Estimates, from a fitted model

Columns: ML-estimated formation energy [eV/at.]; ML-estimated Debye temperature [K]; ML-estimated linear coefficient of thermal expansion [10⁻⁶/K]; ML-estimated highest optical mode frequency [cm-1]; ML-estimated melting point T_m [K]
P21/c RbFeBr4 is -1.2 122 30 270 620
Y15Si11 is -0.8 370 11 330 2000
ScI3 is -1.4 134 25 250 1000
SbTe8Mo6 is -0.29 166 12 280 1300
OV2 is -1.5 583 9 530 2100
P63/mmc HfGd2 is -0.09 194 10 130 1600
Pt2Zn5 is -0.42 282 15 230 1200
Sr2Si5N8 is -1.4 673 5.2 1100 2000
CaLa2Ni2 is -0.23 185 16 190 950
Ce2Zr2O7 is -3.9 489 9 670 2600
Y(BrO3)3 is -0.67 273 32 880 660
Ni2Sb is -0.23 317 14 260 1400
C13N2 is 0.14 898 8 1800 1500
TeCl2 is -0.51 148 29 310 480
ScN2 is -1.2 719 8 1100 1900
TiCd2Si is -0.28 330 14 330 1300